Formula & Symmetry & System & Method & Remark & ε(0/+1) − Ev [eV] \\
\hline
ZnGa2O4 & Imma & I-for-O substitution (IO) & ML-HSE06 & further charges may be stable & 3.29 \\
K3Ge(OH)S3·H2O & P-1 & As-for-Ge substitution (AsGe) & ML-HSE06 & further charges may be stable & 2.25 \\
BN & P63mc & interstitial Cu & ML-HSE06 & further charges may be stable & 4.82 \\
Ag3NbSe2S2 & Cmm2 & F-for-Se substitution (FSe) & ML-r2SCAN+rVV10 with HSE06 band edges & further charges may be stable & 1.18 \\